Compound & Functional & Remark & ΔE$_{v}$ (In$_{0.375}$Ga$_{0.625}$As$_{0.875}$Sb$_{0.125}$ relative to InAs) [eV] \\
\hline
In$_{0.375}$Ga$_{0.625}$As$_{0.875}$Sb$_{0.125}$/InAs heterostructure (substrate: GaAs(001)) & ML-HSE06 + spin-orbit coupling & this method failed a lab check & 0.03 \\